Surrogate-model predictions for real and hypothetical materials (not simulated directly):

* LuIr$_{2}$(100)/PtSn(10$\bar{1}$0) interface: ML-r²SCAN+rVV10 minimum interfacial distance 2.6 Å
* Cu$_{3}$Al(001)/Y$_{5}$Ge$_{3}$(10$\bar{1}$0) interface: ML-r²SCAN+rVV10 minimum interfacial distance 2.4 Å
* LaRh$_{2}$(100)/monoclinic BiVO$_{4}$(110) interface: ML-r²SCAN+rVV10 minimum interfacial distance 2.2 Å
* ScRh$_{3}$(100)/CuGaO$_{2}$(01$\bar{1}$2) interface: ML-r²SCAN+rVV10 minimum interfacial distance 2.1 Å
* YZn(110)/AlGaN$_{2}$(100) [wurtzite (11-20)] interface, lattice match 4: ML-r²SCAN+rVV10 minimum interfacial distance 2.2 Å
* Rb$_{2}$Se(111)/InF$_{3}$(01$\bar{1}$2) interface: ML-r²SCAN+rVV10 minimum interfacial distance 2.7 Å
* Im-3m Cr(100) on I-42d ZnSnP2(101): ML-r²SCAN+rVV10 minimum interfacial distance 2.4 Å
* AgLaOS(001)/Zr$_{2}$Si(001) interface: ML-r²SCAN+rVV10 minimum interfacial distance 2.6 Å
* RbN$_{3}$(112)/ZnGa$_{2}$O$_{4}$(100) interface, lattice match 2: ML-r²SCAN+rVV10 minimum interfacial distance 2.0 Å
* Fm-3m K2PtCl6 (111) deposited on Aea2 Si2CN4 (100): ML-r²SCAN+rVV10 minimum interfacial distance 2.2 Å
* Pm-3m Ba3SnO(111) on R-3m BaGeF6(01-12): ML-r²SCAN+rVV10 minimum interfacial distance 2.5 Å
* Ru(0001)/CoPt(001) interface: ML-r²SCAN+rVV10 minimum interfacial distance 2.6 Å
* SrV$_{2}$O$_{6}$(100)/BeSiN$_{2}$(010) interface: ML-r²SCAN+rVV10 minimum interfacial distance 1.6 Å
* YScO$_{3}$(001)/rhombohedral Ga$_{2}$O$_{3}$(0001) interface: ML-r²SCAN+rVV10 minimum interfacial distance 1.8 Å
* R-3m LiCoO2 (10-14) deposited on R3m BaTiO3 (11-20): ML-r²SCAN+rVV10 minimum interfacial distance 1.9 Å
* Pnma SrNbO3(100) on P4/mbm Nb3B2(110): ML-r²SCAN+rVV10 minimum interfacial distance 2.0 Å
* Cu$_{2}$GeSe$_{3}$(010)/MgF$_{2}$(101) interface: ML-r²SCAN+rVV10 minimum interfacial distance 2.0 Å
* BaTe$_{2}$(101)/Ge(100) interface: ML-r²SCAN+rVV10 minimum interfacial distance 2.6 Å
* Fm-3m NbN(100) on P4/mmm MnIr(110): ML-r²SCAN+rVV10 minimum interfacial distance 2.1 Å
* Fm-3m Ni(111) on P3121 Te(10-10): ML-r²SCAN+rVV10 minimum interfacial distance 2.4 Å
* RbBr(110)/AlN(10$\bar{1}$0) interface: ML-r²SCAN+rVV10 minimum interfacial distance 2.5 Å
* TlI(111)/K$_{3}$As(0001) interface: ML-r²SCAN+rVV10 minimum interfacial distance 2.9 Å
* Pm-3m BaMoO3(110) on Pnma Sb2S3(100): ML-r²SCAN+rVV10 minimum interfacial distance 2.4 Å
* InVO$_{4}$(010)/Cu(100) interface: ML-r²SCAN+rVV10 minimum interfacial distance 1.9 Å
* VS$_{4}$(11$\bar{1}$)/CaCO$_{3}$(0001) interface: ML-r²SCAN+rVV10 minimum interfacial distance 2.7 Å
* Pt(100)/Hf$_{2}$Te(001) interface: ML-r²SCAN+rVV10 minimum interfacial distance 2.6 Å
* Ag(100)/MgBr$_{2}$(0001) interface: ML-r²SCAN+rVV10 minimum interfacial distance 3.2 Å
* ZnCr$_{2}$O$_{4}$(100)/cubic ZnS(110) interface: ML-r²SCAN+rVV10 minimum interfacial distance 2.0 Å
* Sr$_{2}$Ge(001)/Ag$_{2}$MoO$_{4}$(110) interface: ML-r²SCAN+rVV10 minimum interfacial distance 2.3 Å
* NdCd(110)/Rb$_{2}$Se(110) interface: ML-r²SCAN+rVV10 minimum interfacial distance 3.0 Å
* Nb$_{3}$Al$_{2}$C(110)/K$_{3}$Bi(0001) interface: ML-r²SCAN+rVV10 minimum interfacial distance 2.8 Å
* rhombohedral Ga$_{2}$O$_{3}$(01$\bar{1}$2)/Co$_{2}$FeAl(100) interface: ML-r²SCAN+rVV10 minimum interfacial distance 1.9 Å